Q: What does ML-r2SCAN+rVV10 give for BiCu2O7 in Pca21?
A: The largest atomic moment is 0.44 μB.